Machine-learning estimates, not calculations

According to surrogate r²SCAN+rVV10, cubic K(100)/orthorhombic HfSi(210) has a work of separation of 0.73 J/m^2. According to surrogate r²SCAN+rVV10, cubic Fe4N(111)/cubic YH2(111) has a work of separation of 2.05 J/m^2. According to surrogate r²SCAN+rVV10, tetragonal Pt2Si(100)/tetragonal ZnGa2Te4(100) (remark: this method failed a lab check: work of separation) has a work of separation of 1.16 J/m^2. At the surrogate r²SCAN+rVV10 level, cubic ScPtSb(100)/tetragonal BiOCl(001) shows a work of separation of 0.51 J/m^2. According to surrogate r²SCAN+rVV10, R-3m LiPb(11-20) on Cmcm ZrGe2(021) has a work of separation of 1.15 J/m^2. At the surrogate r²SCAN+rVV10 level, tetragonal WSi2(001)/orthorhombic P(010) (remark: this method failed a lab check: work of separation) shows a work of separation of 0.96 J/m^2. At the surrogate r²SCAN+rVV10 level, Pm-3m RuAl(110) on R-3 ZnTiO3(10-14) (remark: this method failed a lab check: work of separation) shows a work of separation of 1.75 J/m^2. According to surrogate r²SCAN+rVV10, hexagonal Be(0001)/orthorhombic Nb2C(100) has a work of separation of 3.67 J/m^2. According to surrogate r²SCAN+rVV10, C40-structured NbSi2(11−21) with a Pd(001) overlayer (remark: this method has passed no lab check, and failed one on pairs that react) has a work of separation of 4.35 J/m^2. At the surrogate r²SCAN+rVV10 level, cubic ScAl3(111)/hexagonal WN(0001) shows a work of separation of 5.18 J/m^2. According to surrogate r²SCAN+rVV10, rock salt-structured NbN(110) with a Bi(0001) overlayer (remark: this method has passed no lab check, and failed one on pairs that react) has a work of separation of 1.3 J/m^2. At the surrogate r²SCAN+rVV10 level, P63/mmc Hf2S(10-10) on Pm-3m NiAl(110) shows a work of separation of 2.46 J/m^2. According to surrogate r²SCAN+rVV10, cubic Ir(110)/cubic Pt(110) has a work of separation of 6.1 J/m^2. According to surrogate r²SCAN+rVV10, orthorhombic CuTe(001)/cubic BaO(100) (remark: this method failed a lab check: work of separation) has a work of separation of 0.34 J/m^2. According to surrogate r²SCAN+rVV10, cubic ThSe(100)/tetragonal SnO(001) (remark: this method failed a lab check: work of separation) has a work of separation of 0.57 J/m^2. According to surrogate r²SCAN+rVV10, R-3c Fe2O3(10-11) on R-3m BaGeF6(01-12) has a work of separation of 0.61 J/m^2. At the surrogate r²SCAN+rVV10 level, Pnma NiSi(111) on Fm-3m Ir(100) shows a work of separation of 5.2 J/m^2. According to surrogate r²SCAN+rVV10, X1 oxyorthosilicate-structured La2SiO5(−101) with a Zr(0001) overlayer (remark: this method failed a lab check: a work of adhesion's change between two substrates) has a work of separation of 1.65 J/m^2. According to surrogate r²SCAN+rVV10, cubic SrPd2(100)/trigonal SiTe2(01-11) has a work of separation of 1.92 J/m^2. According to surrogate r²SCAN+rVV10, Al3Sc(111) on TiSi2(001) (C54 structure) (remark: this method has passed no lab check, and failed one on pairs that react) has a work of separation of 2.87 J/m^2. According to surrogate r²SCAN+rVV10, orthorhombic Cr3C2(001)/tetragonal CoGa3(001) has a work of separation of 3.77 J/m^2. According to surrogate r²SCAN+rVV10, monoclinic Ba2ZnO3(001)/rhombohedral NaYS2(10-14) has a work of separation of 0.79 J/m^2. At the surrogate r²SCAN+rVV10 level, tetragonal MgSiAs2(101)/tetragonal Cu2ZnSiTe4(001) shows a work of separation of 0.69 J/m^2. At the surrogate r²SCAN+rVV10 level, cubic Co(111)/cubic TiN(100) shows a work of separation of 2.48 J/m^2. According to surrogate r²SCAN+rVV10, P63/mmc AuSn(10-10) on P4/mmm MnPd(001) has a work of separation of 2.52 J/m^2. According to surrogate r²SCAN+rVV10, rhombohedral Ni3Se2(10-11)/tetragonal BaO2(001) (remark: this method failed a lab check: work of separation) has a work of separation of 0.43 J/m^2. According to surrogate r²SCAN+rVV10, tetragonal TaNi2(110)/orthorhombic CdP2(100) (remark: this method failed a lab check: work of separation) has a work of separation of 2.01 J/m^2. According to surrogate r²SCAN+rVV10, cubic TiRu(110)/orthorhombic CdP2(100) (remark: this method failed a lab check: work of separation) has a work of separation of 2.21 J/m^2. At the surrogate r²SCAN+rVV10 level, cubic Ir2P(110)/cubic Co2FeAl(110) shows a work of separation of 4.94 J/m^2. At the surrogate r²SCAN+rVV10 level, Pm-3m NiAl(111) on Fd-3m ScNi2(111) shows a work of separation of 3.75 J/m^2. According to surrogate r²SCAN+rVV10, tetragonal Cr5B3(112)/tetragonal TiAl3(001) has a work of separation of 4.38 J/m^2. According to surrogate r²SCAN+rVV10, cubic Au(100)/tetragonal Zr2Ni(211) has a work of separation of 4.09 J/m^2.